Machine-learning estimates, not calculations

Formula  Theory  Ideal work of separation (W_sep) [J/m2]
Mg (101̄1) (P6₃/mmc) on Ni (110) (Fm3̄m)  ML-predicted r2SCAN+rVV10  3.18